Machine-learning estimates, not calculations

ML-estimated DFT-HSE06 gives N replacing O complexed with K replacing Ti in antiferrodistortive TiSrO3 (remark: shallow levels aren't counted) a (2-/4-) thermodynamic transition level above the valence band edge of 2.04 eV. ML-estimated DFT-HSE06 gives the (Ca_Si + Ga_Si) complex in low quartz (silicon dioxide) (remark: shallow levels aren't counted) a (0/1-) thermodynamic transition level above the valence band edge of 2.31 eV. surrogate DFT-HSE06 predicts that the (O_N + O_N) complex in aluminum nitride has a binding energy of the complex (positive if bound) for (O_N–O_N) (q = 0) formed from O_N (q = -1) + O_N (q = +1) of 1.17 eV. estimated DFT-HSE06 predicts that the (W_Sn + V_O) complex in rutile stannic oxide has a binding energy of the complex (positive if bound) for (W_Sn–V_O) (q = 0) formed from W_Sn (q = 0) + V_O (q = 0) of 0.54 eV. ML-predicted DFT-HSE06 gives the (C_N + Nᵢ) complex in gallium(III) nitride (remark: shallow levels aren't counted) a (2+/0) thermodynamic transition level below the conduction band edge of 1.82 eV. ML-predicted DFT-HSE06 predicts that the (As_Sn + Nᵢ) complex in α-stannous oxide (remark: shallow levels aren't counted) has a (2+/0) thermodynamic transition level above the valence band edge of 0.05 eV. ML-DFT-HSE06 predicts that the (O_C + Beᵢ) complex in diamond (carbon) (remark: shallow levels aren't counted) has a (0/1-) thermodynamic transition level above the valence band edge of 3.63 eV. estimated DFT-HSE06 predicts that the (Ge_Ga + Cᵢ) complex in beta-gallium(III) oxide [C2/m, #12] has a binding energy of the complex (positive if bound) for (Ge_Ga–Cᵢ) (q = +1) formed from Ge_Ga (q = +1) + Cᵢ (q = 0) of 0.16 eV. ML-DFT-HSE06 predicts that the (F_O + Zn_Hf) complex in monoclinic HZO [Pc, #7] (alloy with ordered site occupancy) has a binding energy of the complex (positive if bound) for (F_O–Zn_Hf) (q = +1) formed from F_O (q = +1) + Zn_Hf (q = 0) of 0.53 eV. surrogate DFT-HSE06 predicts that the (Re_Si + V_Hf) complex in tetragonal hafnium orthosilicate [I4₁/amd, #141] (remark: shallow levels aren't counted) has a (4-/5-) thermodynamic transition level above the valence band edge of 6.82 eV. ML-estimated DFT-HSE06 predicts that the (P_O + Nᵢ) complex in monoclinic zirconium dioxide [P2₁/c, #14] has a binding energy of the complex (positive if bound) for (P_O–Nᵢ) (q = 0) formed from P_O (q = -1) + Nᵢ (q = +1) of 1.94 eV. ML-estimated DFT-HSE06 gives migration of the Re_Si–V_Si pair in 3C-silicon carbide (charge state +1) a migration barrier of 6.29 eV. estimated DFT-HSE06 gives the (Ag_Zn + As_Zn) complex in zinc(II) oxide a binding energy of the complex (positive if bound) for (Ag_Zn–As_Zn) (q = 0) formed from Ag_Zn (q = -1) + As_Zn (q = +1) of 0.73 eV. surrogate DFT-HSE06 predicts that the (N_Si + Beᵢ) complex in silicon (remark: shallow levels aren't counted) has a (1+/1-) thermodynamic transition level above the valence band edge of 1.02 eV. surrogate DFT-HSE06 predicts that the (Li_Ga + Ti_Zn) complex in monoclinic IGZO [P2/m, #10] (alloy with ordered site occupancy) (remark: shallow levels aren't counted) has a (1+/0) thermodynamic transition level above the valence band edge of 0.49 eV. ML-DFT-HSE06 gives the (Al_Ti + Ca_Ti) complex in anatase titania [I4₁/amd, #141] (remark: shallow levels aren't counted) a (1+/0) thermodynamic transition level above the valence band edge of 0.85 eV.